{"formula": "IrN3Sr3", "sg": "Cmcm, orthorhombic", "xc": "ML-r²SCAN", "remark": "without LO-TO splitting", "ω_max(Γ) [cm-1]": 733}
{"formula": "HfZrO4", "sg": "P2/c", "xc": "ML-r²SCAN", "remark": "without LO-TO splitting", "ω_max(Γ) [cm-1]": 762}
{"formula": "Ag10Cr2Hg3O40Ru12", "sg": "P1, triclinic", "xc": "ML-r²SCAN", "remark": "without LO-TO splitting", "ω_max(Γ) [cm-1]": 718}
{"formula": "Ca3Ga3Ge2O14Ta", "sg": "P321, trigonal", "xc": "ML-HSE", "remark": "without LO-TO splitting", "ω_max(Γ) [cm-1]": 865}
{"formula": "BiCuP2S6", "sg": "R-3, rhombohedral", "xc": "ML-r2SCAN+rVV10", "remark": "without LO-TO splitting", "ω_max(Γ) [cm-1]": 585}
{"formula": "Co2Y", "sg": "Imma, orthorhombic", "xc": "ML-r²SCAN", "remark": "without LO-TO splitting", "ω_max(Γ) [cm-1]": 242}
{"formula": "Mg2O8Sn3", "sg": "P63mc, hexagonal", "xc": "ML-r²SCAN", "remark": "without LO-TO splitting", "ω_max(Γ) [cm-1]": 680}
{"formula": "KBiTi2O6", "sg": "P4mm", "xc": "ML-HSE", "remark": "without LO-TO splitting", "ω_max(Γ) [cm-1]": 882}
{"formula": "ordered K0.6Na0.4Pd2Se3", "sg": "I41cd, tetragonal", "xc": "ML-r²SCAN", "remark": "without LO-TO splitting", "ω_max(Γ) [cm-1]": 266}
{"formula": "ZnNiF5", "sg": "C2/c", "xc": "ML-r2SCAN+U", "remark": "without LO-TO splitting", "ω_max(Γ) [cm-1]": 643}
{"formula": "MgO6V2", "sg": "Pmn21, orthorhombic", "xc": "ML-r²SCAN", "remark": "without LO-TO splitting", "ω_max(Γ) [cm-1]": 965}
{"formula": "KNaNbNdO5", "sg": "P4/nmm, tetragonal", "xc": "ML-r2SCAN+rVV10", "remark": "without LO-TO splitting", "ω_max(Γ) [cm-1]": 831}